triclinic Hf₄Mn₅Si₄B₈ (P1); ML-DFT-r2SCAN; E_form -0.61 eV per atom
rhombohedral GaAsSe (R-3m); ML-r2SCAN+rVV10 and PBEsol+U; high-frequency dielectric constant 9.4